Machine-learning estimates, not calculations

LaRh(010) with a NbAs(103) overlayer by ML-r²SCAN+rVV10 → work per unit area to separate the interface into two free surfaces 1.76 J m-2
P4/nmm ThOTe(001) on P63/mmc MoSe2(0001) by ML-r²SCAN+rVV10 → work per unit area to separate the interface into two free surfaces 0.29 J m-2
Pnma TiB(001) on F-43m DyNiSb(110) by ML-r²SCAN+rVV10 (remark: this method failed a lab check: work of separation) → work per unit area to separate the interface into two free surfaces 2.87 J m-2
YMg(110) with a CoB(210) overlayer by ML-r²SCAN+rVV10 → work per unit area to separate the interface into two free surfaces 3.43 J m-2
Cmcm HfGe2(010) on I41/amd Mo2N(001) by ML-r²SCAN+rVV10 → work per unit area to separate the interface into two free surfaces 3.07 J m-2
YB$_{2}$(10-10) with a Co$_{2}$B(101) overlayer by ML-r²SCAN+rVV10 → work per unit area to separate the interface into two free surfaces 5.71 J m-2
Pt(111)–Zr-terminated orthorhombic perovskite-structured CaZrO$_{3}$(010) interface by ML-r²SCAN+rVV10 (remark: this method failed a lab check: a work of adhesion's change between two substrates) → reversible work per unit area to separate the interface into two free surfaces 1.49 J m-2
Hf$_{2}$Ge(211) with a Ta$_{2}$C(0001) overlayer by ML-r²SCAN+rVV10 → work per unit area to separate the interface into two free surfaces 4.56 J m-2
GeSe(100) with a Ba$_{2}$Bi$_{2}$O$_{5}$(100) overlayer by ML-r²SCAN+rVV10 → work per unit area to separate the interface into two free surfaces 0.54 J m-2
Zr$_{2}$Se(010) with an AuSn(10-10) overlayer by ML-r²SCAN+rVV10 → work per unit area to separate the interface into two free surfaces 2.16 J m-2
BaZrO$_{3}$(110) with a ZnTe(110) overlayer by ML-r²SCAN+rVV10 → work per unit area to separate the interface into two free surfaces 1.05 J m-2
Sb$_{2}$Te$_{2}$Se(0001) with a monoclinic ZrO$_{2}$(110) overlayer by ML-r²SCAN+rVV10 → work per unit area to separate the interface into two free surfaces 0.47 J m-2